These calculated values have been blurred a little, so none is exact.

The approximate r2SCAN+rVV10 with HSE06 band edges data give the valence band offset Ev(HfNBr) − Ev(TeO2) for a TeO2/HfNBr heterobilayer (remark: this method failed a lab check: barrier for holes) as about -0.24 eV.
System: BiTeI on MoS2 (remark: this method failed a lab check: barrier for holes); functional: approximate r2SCAN+rVV10 with HSE06 band edges; valence band offset Ev(MoS2) − Ev(BiTeI): -0.32 eV.
The approximate r2SCAN+rVV10 with HSE06 band edges value of the valence band offset Ev(PbFI) − Ev(PtSSe) for PtSSe on PbFI (remark: this method failed a lab check: barrier for holes) is -1.26 eV.
The table lists the approximate r2SCAN+rVV10 with HSE06 band edges valence band offset Ev(PtSTe) − Ev(MoSeTe) for a MoSeTe/PtSTe heterobilayer (remark: this method failed a lab check: barrier for holes) as about 0.2 eV.
Checked the approximate r2SCAN+rVV10 with HSE06 band edges valence band offset Ev(MoSe2) − Ev(CdCl2) for a CdCl2/MoSe2 heterobilayer (remark: this method failed a lab check: barrier for holes) and got 3.24 eV.
As for a CH/GaS heterobilayer (remark: this method failed a lab check: barrier for holes), the valence band offset Ev(GaS) − Ev(CH) with approximate r2SCAN+rVV10 with HSE06 band edges comes out at about -1.14 eV.
The table lists the approximate r2SCAN+rVV10 with HSE06 band edges valence band offset Ev(CaI2) − Ev(BN) for a BN/CaI2 heterobilayer (remark: this method failed a lab check: barrier for holes) as about 0.03 eV.
Evaluating the valence band offset Ev(PtS2) − Ev(Sb2Te2Se) for Sb2Te2Se on PtS2 (remark: this method failed a lab check: barrier for holes) with approximate r2SCAN+rVV10 with HSE06 band edges gives about -1.79 eV.
The approximate r2SCAN+rVV10 with HSE06 band edges functional places the valence band offset Ev(MoTe2) − Ev(MoTeS) for a MoTeS/MoTe2 heterobilayer (remark: this method failed a lab check: barrier for holes) at about 1.17 eV.
Evaluating the valence band offset Ev(PdSe2) − Ev(WTeS) for a WTeS/PdSe2 heterobilayer (remark: this method failed a lab check: barrier for holes) with approximate r2SCAN+rVV10 with HSE06 band edges gives about 0.4 eV.
The value we adopt for the approximate r2SCAN+rVV10 with HSE06 band edges valence band offset Ev(Mo0.5W0.5Se2) − Ev(WSi2N4) of WSi2N4 on Mo0.5W0.5Se2 (remark: this method failed a lab check: barrier for holes) is 0.4 eV.
As for a WSe2/Mo0.25W0.75Se2 heterobilayer (remark: this method failed a lab check: barrier for holes), the valence band offset Ev(Mo0.25W0.75Se2) − Ev(WSe2) with approximate r2SCAN+rVV10 with HSE06 band edges comes out at about 0.34 eV.
For the valence band offset Ev(ZrS2) − Ev(MoS2) for a MoS2/ZrS2 heterobilayer (remark: this method failed a lab check: barrier for holes), the approximate r2SCAN+rVV10 with HSE06 band edges value is -0.25 eV.
For reference, the approximate r2SCAN+rVV10 with HSE06 band edges valence band offset Ev(MoSeTe) − Ev(Mo0.25W0.75S2) for a Mo0.25W0.75S2/MoSeTe heterobilayer (remark: this method failed a lab check: barrier for holes) is about 0.65 eV.
For a GaSe/ZnPS3 heterobilayer (remark: this method failed a lab check: barrier for holes), we find the approximate r2SCAN+rVV10 with HSE06 band edges valence band offset Ev(ZnPS3) − Ev(GaSe) to be -0.39 eV.
Approximate r2SCAN+rVV10 with HSE06 band edges valence band offset Ev(WSTe) − Ev(LaOCl) for LaOCl on WSTe (remark: this method failed a lab check: barrier for holes): about 3.82 eV.
Question: For PtTe2 on PtSe2 (remark: this method failed a lab check: barrier for holes), what is the valence band offset Ev(PtSe2) − Ev(PtTe2) in approximate r2SCAN+rVV10 with HSE06 band edges? Answer: about -1.12 eV.
Property: valence band offset Ev(GeBi2Te4) − Ev(LaOBr); system: a LaOBr/GeBi2Te4 heterobilayer (remark: this method failed a lab check: barrier for holes); approximate r2SCAN+rVV10 with HSE06 band edges value: about 3.2 eV.
